# A fitted model's guesses (not first-principles results)

Crystal; Symmetry; Method; Estimated band gap with spin-orbit coupling [eV]
Cs2(N3)Cl; P4/mbm; ML-HSE06; 5.16